Estimates, from a fitted model

ML-estimated forbidden gap [electron-volts]:
Co1.98Mn1.02V2O8 (space group Cmce, #64) is 1.68
SnMgZnSiAs4 is 1.39
CeBaSe2.85S0.15 (space group Pnma, #62) is 1.58
Sr0.4Ba0.6ZrN2 is 1.93
O4Sb2Sn is 2.63
DyGa3S6 is 2.77
Cu2AsCl3O11 is 3.09
SnMgSrTe4 is 0.95